| Compound | Symmetry | Method | Reflectivity (650 nm) [%] |
|---|---|---|---|
| MnPt4Ta | No. 12 | ML-r2SCAN meta-GGA | 55.1 |